AuBi3 [Imm2], (121) surface | ML-r2SCAN+rVV10 | surface energy 0.5 J/m2
a-Si-Al-O-N (cation ratio Si:Al = 51:49, N/(N+O) = 0.32) | ML-r2SCAN meta-GGA (remark: a learned potential made the glass) | predicted gap with tail states 3.5 eV
Al0.0625Ga0.9375As0.4375Sb0.5625/Ge heterojunction, coherently strained to (001)-oriented GaAs0.0625Sb0.9375 | ML-HSE06+SOC (remark: this method failed a lab check) | hole barrier from the first layer into the second -0.3 eV
amorphous Na24Sb33Si4Te39 | ML-r2SCAN+rVV10 (remark: a learned potential made the glass) | formation energy -0.2 eV/atom
Pd5Au4Sn [P4/m] | ML-r2SCAN meta-GGA | plasma frequency 5.0 eV
HfO2 with a crystalline NbTa metal gate | ML-r2SCAN meta-GGA (remark: a learned potential made the glass; this method failed a lab check) | effective work function 3.8 eV
PtGaRh2O6 [R3] | ML-r2SCAN+U | shear modulus 87 GPa
Pm-3m LaSn3(110) on Pnma Sr2Sn(001) | ML-r2SCAN+rVV10 with HSE06 band edges (remark: this method failed a lab check) | electron barrier 0.4 eV